Estimates for ideal, clean interfaces

surrogate r2SCAN+rVV10 run on CsCl-type PrCd(111)/orthorhombic BaPd(010) finished: separation work = 1.25 J/m²